P63/mmc Ta3AlC2(0001) on Fm-3m Mg2Si(111); ML-r2SCAN+rVV10 (remark: this method failed a lab check); work of separation: 2.25 J/m²
Y6Ti5Al (Cmmm); ML-r2SCAN; plasma frequency: 1.67 eV
Pd3Sb2Te2 (R-3m); ML-r2SCAN; plasma frequency: 4.35 eV
Ti5Sn3Sb (P63/mcm), (10-10) surface; ML-RPBE; adsorption energy of OH by RPBE: -1.78 eV
HfSi on GaN(000-1); ML-r2SCAN with HSE06 band edges (remark: this method failed a lab check); electron barrier: 0.50 eV
K₆Rb₄Cu₁₅Se₁₅ (Cmcm); ML-r2SCAN+rVV10; plasma frequency: 1.31 eV
R-3m KLaS2(0001) on I41/a CaWO4(001); ML-r2SCAN+rVV10 (remark: this method failed a lab check); work of separation: 0.18 J/m²
GeAs₂Pd₂RuO₁₂ (P4₂nm); ML-HSE06; estimated band gap: 1.29 eV
Ba₃La₃Lu₃PdO₁₅ (P-1); ML-r2SCAN+U; bulk modulus: 132 GPa
a-Lu₀.₇₅Ta₀.₂₅O₁.₇₅; ML-r2SCAN+rVV10 (remark: a learned potential made the glass); density: 9.11 g/cm³
K₂Rb₄Ni₃Cl₁₂ (I4/mmm), chlorine self-interstitial (Clᵢ); ML-DD-RSH-CAM (remark: further charges may be stable); transition level above valence band (0/-1): 2.87 eV
MnAu₆Ga (P-6m2); ML-r2SCAN; bulk modulus: 136 GPa
CdNb₂O₆(310) surface (Pbcn), from the bulk band edges; ML-r2SCAN; ionization potential: 7.81 eV
fcc Pt(100)/trigonal BaMg₂Sb₂(10-11) Schottky contact; ML-r2SCAN+rVV10 with HSE06 band edges (remark: this method failed a lab check); electron barrier: 0.44 eV
trigonal CaZn₂As₂(10-11)/β-TeO₃(10-11) interface; ML-r2SCAN+rVV10 with HSE06 band edges; valence offset (film less substrate): 3.29 eV
Gd2Zr2O7 (Cc); ML-r2SCAN; electronic permittivity by r2SCAN: 4.51